At the ML-DFT-r2SCAN level, crystalline MoZrN$_{2}$ deposited on Al$_{2}$O$_{3}$, with 7 O/nm² at the interface (remark: a learned potential made the glass) shows an unrelaxed W$_{sep}$ of 3.63 J/m².
At the ML-r2SCAN with HSE06 band edges level, ScRh3 on GaN(000-1) (remark: this method failed a lab check) shows a Schottky barrier Φ$_{n}$ of 0.17 eV.
According to ML-DFT-r2SCAN, a neutral Hf vacancy in Hf$_{2}$Ta (I4/mcm, No. 140) (Hf-rich) has a formation energy of 2.93 eV.
At the ML-DFT-r2SCAN level, Nb$_{3}$Tl deposited on HfO$_{2}$ (remark: a learned potential made the glass; this method failed a lab check) shows an effective work function of 3.88 eV.
According to ML-DFT-r2SCAN, the (10-11) surface of Ba5InAl5 (P-6m2) has a work function Φ of 2.36 eV.
According to ML-r2SCAN+rVV10, InVO$_{4}$(011) grown on Bi$_{2}$Te$_{2}$S(0001) (remark: this method failed a lab check) has a work per unit area to separate the interface into two free surfaces of 0.24 J/m².
According to ML-r2SCAN with HSE06 band edges, a Si-for-Al substitution in CaAl$_{4}$S$_{7}$ (Pmn2$_{1}$, No. 31) (in the growth that favours it most) (remark: further charges may be stable) has a formation energy with the Fermi level at midgap of 0.47 eV.
According to ML-DFT-HSE06, In$_{2}$AsP(112) (I$\bar{4}$2d, No. 122) (from the bulk band edges) has an ionisation energy of 5.34 eV.